Surrogate-model predictions

Calculations on the ZrSi2(021)/Hf(10-11) interface with surrogate r2SCAN+rVV10 yield an ideal work of separation (W_sep) of 3.65 J/m².
With surrogate r2SCAN+rVV10, we obtain for the VN(100)/SrIn2P2(0001) interface (remark: this method failed a lab check: work of separation) an ideal work of separation (W_sep) of 1.38 J/m².
With surrogate r2SCAN+rVV10, we obtain for the Pd(111)/MgWO4(010) interface (remark: this method failed a lab check: work of separation) an ideal work of separation (W_sep) of 0.83 J/m².
With surrogate r2SCAN+rVV10, we obtain for the Ta2Ni(211)/TaAs2(20-1) interface an ideal work of separation (W_sep) of 3.57 J/m².